Estimated by a model fitted to DFT

Formula & Theory & Remark & Separation work [J m-2] \\
\hline
BaO (100)/Rb2PtCl6 (110) & surrogate r²SCAN+rVV10 & - & 0.3 \\
Ta5Ge3 (110)/CaTi2O4 (001) & surrogate r²SCAN+rVV10 & - & 2.7 \\
NbIr3 (100)/Ba3In2O6 (001) & surrogate r²SCAN+rVV10 & this method failed a lab check: work of separation & 2.1 \\
NiB (110)/InI (001) & surrogate r²SCAN+rVV10 & this method failed a lab check: work of separation & 1.2 \\
Li3NbO4 (110)/BaZrO3 (110) & surrogate r²SCAN+rVV10 & - & 0.9 \\
WN (0001)/FePt (100) & surrogate r²SCAN+rVV10 & - & 5.5 \\
P-6m2 WC(11-20) on C2/m Ca3V2O8(11-2) & surrogate r²SCAN+rVV10 & this method failed a lab check: work of separation & 2 \\
Hf (10-11)/Co2Al9 (101) & surrogate r²SCAN+rVV10 & - & 3.6 \\
Li (100)/Ru2Si (100) & surrogate r²SCAN+rVV10 & - & 2.8 \\
Y3Ge5 (001)/NaBr (100) & surrogate r²SCAN+rVV10 & this method failed a lab check: work of separation & 0.4 \\
W2C (010)/BaSi2O5 (100) & surrogate r²SCAN+rVV10 & this method failed a lab check: work of separation & 0.7 \\
CuAu3 (111)/Cu2GeTe3 (121) & surrogate r²SCAN+rVV10 & - & 1.1 \\